Crystal & Space group & Method & Predicted band gap [eV] \\
\hline
Al4GaSb5 & Cmc2_1 & ML-HSE06 & 1.53 \\